Machine-learning estimates, not calculations

Calculations on a vanadium-on-silicon substitution next to a copper-on-silicon substitution in 4H-carborundum (P6_3mc) with ML-HSE yield an E_b for Cu_Si′′ + vanadium_Si′ -> (Cu_Si-vanadium_Si)′′′ (> 0 is attractive) of -0.1 eV.

With estimated HSE06, we obtain for P on the O sublattice adjacent to an extra Na atom between lattice sites in hexagonal La2O3 (P-3m1) a binding energy (positive if they attract) (P_O(+3) + Na_i(+1) → P_O–Na_i(+4)) of -0.12 eV.

Calculations on Sc in place of one Ge atom next to a V_Ge vacancy in SiGe, ordered as zinc blende (the real alloy is random) with surrogate HSE06 yield a reaction energy gain for Sc_Ge(-1) + v_Ge(0) → Sc_Ge–v_Ge(-1) of 0.7 eV.

Calculations on the nearest-neighbour pair of the Ni interstitial and Ti substituting for Zr in monoclinic ZrO2 with surrogate HSE06 yield an association energy for Ti_Zr(0) + Ni_i(+1) → Ti_Zr–Ni_i(+1) of 0.39 eV.

Calculations on the Li interstitial as a nearest neighbour of Ga occupying one Sn site in rutile SnO2 (P42/mnm) with estimated HSE06 yield a binding energy (positive if they attract) (Fermi level at the conduction band's bottom) of 0.72 eV.

With ML-predicted HSE06, we obtain for a Mg atom occupying a B lattice site paired with a vanadium interstitial defect in BN (F-43m, no. 216) a binding energy (positive if they attract) (Fermi level at the conduction band's bottom) of 0.52 eV.

Calculations on Au at a site normally held by Si immediately neighbouring Zn occupying one Si site in c-Si with surrogate HSE06 yield a Fermi-level-dependent binding energy at mid-gap of 1.61 eV.

Calculations on the nearest-neighbour configuration of the La-on-Al substitution and an interstitial Cu atom in alpha-Al2O3 (R-3c) with ML-estimated HSE06 yield a binding energy of the pair in charge state +1 of 0.31 eV.

Calculations on Re on Ga's site next to Y on Ga's site in α-GaN with ML-HSE06 yield an association energy for Re_Ga(0) + Y_Ga(0) → Re_Ga–Y_Ga(0) of 0.24 eV.

Calculations on the Mo_Al substitutional defect adjacent to a single Li atom replacing La in rhombohedral LaAlO3 with ML-estimated HSE06 yield a binding energy (positive if they attract) (Li_La(-2) + Mo_Al(-1) → Li_La–Mo_Al(-3)) of 0.08 eV.

With ML-estimated HSE06, we obtain for the Ge_Mg substitutional defect and P at a site normally held by O side by side in rock-salt MgO a fixed-charge binding energy for Ge_Mg(+2) + P_O(-1) → Ge_Mg–P_O(+1) of 2.59 eV.

With ML-estimated HSE06, we obtain for a complex of the Al_Ga substitutional defect and an extra P atom between lattice sites at nearest-neighbour separation in zinc-blende GaP (F-43m) a complex binding energy with E_F at mid-gap of 0.29 eV.

Calculations on aluminum in place of one gallium atom paired with silicon in place of one zinc atom in crystalline InGaZnO4, with Ga and Zn ordered in rows with estimated HSE06 yield a binding energy evaluated at the conduction band's bottom of 0.01 eV.

Calculations on the nearest-neighbour configuration of Cu occupying one Hf site and the In_Si substitutional defect in hafnon, HfSiO4 with surrogate HSE06 yield a binding energy (positive if they attract) (between neutral defects) of 1.3 eV.

Calculations on the Al-on-Hf substitution and In substituting for Hf on neighbouring sites in HfZrO4 (Pc) (an ordered alloy) with estimated HSE06 yield a binding energy (attraction positive) for Al_Hf(0) + In_Hf(0) → Al_Hf–In_Hf(0) of 1.3 eV.

With ML-HSE06, we obtain for a complex of N at an O site and a H_i interstitial in wurtzite BeO (P63mc) a pair binding energy at total charge +1 of 0.86 eV.